# Learned estimates of DFT results for real and hypothetical materials (not first-principles results)

Calculations on monoclinic Y4AsPS2 (P2/m) with ML-DFT (r2SCAN) yield an optical absorption per unit volume of a small spherical particle in water between 400 and 700 nm of 10.0 μm²/μm³.